At the ML-r2SCAN level, RhMg₂Ca₈ (space group C2/m) shows a plasma frequency of 2.91 eV.

According to ML-r2SCAN, Rh₄PdOs₃Ga₈Ti₈ (space group P6̄m2) has a plasma frequency of 1.90 eV.

According to ML-r2SCAN, YScMg2Cu4 (space group R-3m) has a plasma frequency of 5.05 eV.

At the ML-r2SCAN level, In₃Ga₂Si₄Pt₁₈S₉ (space group P4/mmm) shows a plasma frequency of 2.28 eV.